README: all listed values are machine-learned estimates of what the stated method would give and should not be cited as calculations or measurements. Some random noise has been added.

Note that the ML-predicted HSE06 hybrid DFT pairing energy for neutral defects (positive if bound) for In on Ge's site next to N on Ge's site in zinc-blende SiGe (F-43m, an ordered alloy) is 1.35 eV.
For the interface between Mo(110) and Sr-terminated SrHfO3(010) containing S at 0.44 monolayer coverage (remark: not checked against measurements), ML-predicted r2SCAN meta-GGA gives the relaxed adhesion energy (work per area to split the interface, minimized over which surface keeps the impurity) as 0.43 J m-2.
The short answer is that the ML-predicted r2SCAN meta-GGA interface segregation energy (referenced to the dopant inside the semiconductor, negative if the best interface site attracts it) for the Te_Ge substitutional defect sitting between the ZrGe2 film and the Ge(111) surface (remark: an idealized interface) is -2.9 eV.
We report the ML-predicted r2SCAN meta-GGA segregation energy per atom (most stable interface position minus a position inside the semiconductor) for S occupying one Ge site placed at the Cd-on-Ge(100) interface (remark: an idealized interface) as about -2.2 eV.
In the ML-predicted r2SCAN meta-GGA description of the Bi/Si(100) heterointerface hosting the Ag_i defect (remark: an idealized interface), the solute segregation energy (energy with the dopant at its preferred interface site less that with it in the semiconductor) is -1.9 eV.
For the complex binding energy for neutral defects (positive means attraction) for a defect pair of Be at the Ge position and vanadium at the Ge position in zinc blende Si0.5Ge0.5 (chemically ordered alloy), the ML-predicted HSE06 hybrid DFT value is 0.96 eV.
The interfacial dopant segregation energy obtained with ML-predicted r2SCAN meta-GGA for interstitial W at the buried interface of PtGe (MnP type)-covered Si(111) (remark: an idealized interface) is -1.96 eV.
The short answer is that the ML-predicted r2SCAN meta-GGA interfacial work of separation (both surfaces relaxed, impurity retained by the one that binds it more strongly) for an interface holding 2.9e14 S atoms per square centimetre between Mo(110) and Sc2O3(110) (remark: not checked against measurements) is about 0.6 J m-2.
Method: ML-predicted HSE06 hybrid DFT; property: binding energy of the complex (isolated defects minus complex) for neutral defects; structure: Bi on O's site next to P on Be's site in wurtzite BeO (P63mc); value: 3.37 eV.
ML-predicted r2SCAN meta-GGA segregation energy (minimum dopant energy over interface sites minus its energy within the semiconductor) for the PtGe2/Ge(111) heterointerface hosting one Cr atom in an interstitial position (remark: an idealized interface): -2.4 eV.
The predicted dopant segregation energy (positive if the dopant prefers the semiconductor interior to every interface site) for Ca0.8Ge0.2O1.2 on SiGe(100) with Mg on the Si sublattice at the interface (remark: an idealized interface; a learned potential made the glass), using ML-predicted r2SCAN meta-GGA, is -0.9 eV.
Modelling Mo2C(111) covered first with C at an areal density of 4.1 nm^-2 and then with Pb(001) (remark: this method has passed no lab check, and failed one on pairs that react) with ML-predicted r2SCAN+rVV10, one finds that the relaxed work of separation (cost per unit area of detaching the film, with the impurity on the more favourable face) is 1.57 J m-2.
For an interface holding 12.5 Cl atoms per square nanometre between Ta(110) and AlF3(01-12) (remark: not checked against measurements), we find the ML-predicted r2SCAN meta-GGA relaxed work of separation (impurity left on the energetically preferred surface) to be 0.21 J m-2.
ML-predicted r2SCAN meta-GGA predicts the relaxed adhesion energy (work per area to split the interface, minimized over which surface keeps the impurity) for an interface holding 7.8e14 C atoms per square centimetre between Ru(0001) and rutile-type TiO2(110) (remark: not checked against measurements) to be 0.9 J m-2.
Note that the ML-predicted r2SCAN meta-GGA dopant segregation energy for one Pt atom in an interstitial position at the interface that Ge(111) forms with Mo (remark: an idealized interface) is -3.09 eV.
The entry for an adsorbed W atom directly beside vanadium on the W sublattice in 1L WS2 (remark: all defects neutral) records the ML-predicted HSE06 hybrid DFT defect-pair binding energy as 1.95 eV.
ML-predicted HSE06 hybrid DFT puts the E$_{bind}$ for neutral pair from neutral constituents (isolated defects minus complex) for vanadium on Ge's site next to interstitial Cl in alpha-quartz GeO2 (P3121) at 4.09 eV.
The ML-predicted HSE06 hybrid DFT prediction for the binding energy E_b (neutral pair from neutral constituents, positive if bound) of the C(i)-Ru(i) associate in α-Ge is 2.1 eV.
